{"compound": "BiMg2NbO6", "space_group": "#62", "system": "(201)-oriented surface", "method": "ML-r2SCAN", "energy of occupied surface states above the valence band maximum [eV]": 0.533}
{"compound": "AuAlCr4S8", "space_group": "#216", "system": "(110)-oriented surface", "method": "ML-r2SCAN", "energy of occupied surface states above the valence band maximum [eV]": 0.240}
{"compound": "α-Na3UO4", "system": "(010)-oriented surface", "method": "ML-r2SCAN+U", "energy of occupied surface states above the valence band maximum [eV]": 0.328}
{"compound": "AlHO", "space_group": "Cmmm", "system": "(112) surface", "method": "ML-r2SCAN", "energy of occupied surface states above the valence band maximum [eV]": 0.346}
{"compound": "Sr2ZnTeO6", "space_group": "Fm-3m", "system": "(331) surface", "method": "ML-r2SCAN", "energy of occupied surface states above the valence band maximum [eV]": 0.392}
{"compound": "LiPF4", "space_group": "P213", "system": "(210) surface", "method": "ML-r2SCAN", "energy of occupied surface states above the valence band maximum [eV]": 0.436}
{"compound": "BeSiP2S6O2", "space_group": "#99", "system": "(001)-oriented surface", "method": "ML-r2SCAN", "energy of occupied surface states above the valence band maximum [eV]": 0.240}
{"compound": "Ba2TiO4", "space_group": "#62", "system": "(010)-oriented surface", "method": "ML-r2SCAN", "energy of occupied surface states above the valence band maximum [eV]": 0.293}
{"compound": "RbUTaO6", "space_group": "#74", "system": "(010)-oriented surface", "method": "ML-r2SCAN", "energy of occupied surface states above the valence band maximum [eV]": 0.481}
{"compound": "Ba2Ca2B6O13", "space_group": "#2", "system": "(001)-oriented surface", "method": "ML-r2SCAN", "energy of occupied surface states above the valence band maximum [eV]": 0.381}
{"compound": "SiO2", "space_group": "#92", "system": "(101)-oriented surface", "method": "ML-r2SCAN", "energy of occupied surface states above the valence band maximum [eV]": 2.03}
{"compound": "Sc2O3", "space_group": "#12", "system": "(100)-oriented surface", "method": "ML-r2SCAN", "energy of occupied surface states above the valence band maximum [eV]": 0.230}
{"compound": "ordered In0.25Ga0.75As", "space_group": "#215", "system": "(210)-oriented surface", "method": "ML-r2SCAN", "energy of occupied surface states above the valence band maximum [eV]": 0.373}
{"compound": "SrHfO3", "space_group": "Pnma", "system": "(011) surface", "method": "ML-r2SCAN", "energy of occupied surface states above the valence band maximum [eV]": 0.423}
{"compound": "(OF2)(PF5)", "space_group": "P1", "system": "(112) surface", "method": "ML-r2SCAN", "energy of occupied surface states above the valence band maximum [eV]": 0.315}
{"compound": "Na3Rh(NbO4)2", "space_group": "#12", "system": "(001)-oriented surface", "method": "ML-r2SCAN", "energy of occupied surface states above the valence band maximum [eV]": 0.247}
{"compound": "Ca(OH)Br", "space_group": "#62", "system": "(001)-oriented surface", "method": "ML-r2SCAN+rVV10", "energy of occupied surface states above the valence band maximum [eV]": 0.315}
{"compound": "InScCuSe2S", "space_group": "#63", "system": "(001)-oriented surface", "method": "ML-r2SCAN", "energy of occupied surface states above the valence band maximum [eV]": 0.143}
{"compound": "BiReO5", "space_group": "P212121", "system": "(001) surface", "method": "ML-r2SCAN", "energy of occupied surface states above the valence band maximum [eV]": 0.137}
{"compound": "NiZrO3", "space_group": "R-3c", "system": "(10-14) surface", "method": "ML-r2SCAN+U", "energy of occupied surface states above the valence band maximum [eV]": 0.355}
{"compound": "Y2W4O15", "space_group": "#14", "system": "(011)-oriented surface", "method": "ML-r2SCAN", "energy of occupied surface states above the valence band maximum [eV]": 0.68}
{"compound": "Sr3Fe3Ge2NbO14", "space_group": "#150", "system": "(10-10)-oriented surface", "method": "ML-r2SCAN", "energy of occupied surface states above the valence band maximum [eV]": 0.80}
{"compound": "Sn2O2(CCl2)", "space_group": "#164", "system": "(01-13)-oriented surface", "method": "ML-r2SCAN", "energy of occupied surface states above the valence band maximum [eV]": 0.189}
{"compound": "KZn2(SO4)2(OH)2", "space_group": "#12", "system": "(20-1)-oriented surface", "method": "ML-r2SCAN", "energy of occupied surface states above the valence band maximum [eV]": 0.190}
{"compound": "Ag2Ti6O13", "space_group": "C2/m", "system": "(110) surface", "method": "ML-r2SCAN", "energy of occupied surface states above the valence band maximum [eV]": 0.261}
{"compound": "AgScP2O7", "space_group": "#14", "system": "(100)-oriented surface", "method": "ML-r2SCAN", "energy of occupied surface states above the valence band maximum [eV]": 0.442}
{"compound": "TlMoO4", "space_group": "#109", "system": "(100)-oriented surface", "method": "ML-r2SCAN+U", "energy of occupied surface states above the valence band maximum [eV]": 0.253}
{"compound": "Sr2CrO4", "space_group": "#31", "system": "(110)-oriented surface", "method": "ML-r2SCAN+U", "energy of occupied surface states above the valence band maximum [eV]": 0.297}
{"compound": "CaSnO2", "space_group": "#14", "system": "(100)-oriented surface", "method": "ML-r2SCAN", "energy of occupied surface states above the valence band maximum [eV]": 0.215}
{"compound": "Mg2Co3O8", "space_group": "#12", "system": "(100)-oriented surface", "method": "ML-r2SCAN+U", "energy of occupied surface states above the valence band maximum [eV]": 0.228}
{"compound": "RaSn2O5", "space_group": "#62", "system": "(100)-oriented surface", "method": "ML-r2SCAN", "energy of occupied surface states above the valence band maximum [eV]": 0.224}
{"compound": "Mg2Zn4Cd2Te3O5", "space_group": "#9", "system": "(010)-oriented surface", "method": "ML-r2SCAN+rVV10", "energy of occupied surface states above the valence band maximum [eV]": 0.285}